Machine-learning estimates, not calculations

1. I4/mmm SrGa4(101) on P63/mmc V2GaC(10-10): estimated r2SCAN+rVV10 work of separation 1.7 J/m²
2. cubic TiN(100)/cubic YbHg(110): estimated r2SCAN+rVV10 work of separation 1.6 J/m²
3. hexagonal Cd(0001)/tetragonal CaMoO4(001): estimated r2SCAN+rVV10 (remark: this method failed a lab check: work of separation) work of separation 0.5 J/m²
4. tetragonal Ni3P(110)/α-Ta(110): estimated r2SCAN+rVV10 work of separation 4.2 J/m²
5. face-centered cubic Ag(100)/cubic RbH(110): estimated r2SCAN+rVV10 (remark: this method failed a lab check: work of separation) work of separation 0.8 J/m²
6. monoclinic Ni3Sn4(100)/cubic VH2(111): estimated r2SCAN+rVV10 work of separation 2.3 J/m²
7. P-3m1 Co2AlSi2(11-20) on Im-3m V(100): estimated r2SCAN+rVV10 work of separation 3.9 J/m²
8. Im-3m W(110) on P21/c La2SiO5(100): estimated r2SCAN+rVV10 (remark: this method failed a lab check: work of separation) work of separation 1.3 J/m²
9. monoclinic Pt5Se4(001)/L12 TmIn3(100): estimated r2SCAN+rVV10 work of separation 2 J/m²
10. TiAl3-type NbGa3(001)/TaN(11-20) (P-6m2): estimated r2SCAN+rVV10 work of separation 3.4 J/m²
11. cubic ZrB12(100)/tetragonal Cu2ZnGeS4(001): estimated r2SCAN+rVV10 (remark: this method failed a lab check: work of separation) work of separation 1.6 J/m²
12. tetragonal RbN3(101)/rhombohedral KDyS2(10-11): estimated r2SCAN+rVV10 work of separation 0.5 J/m²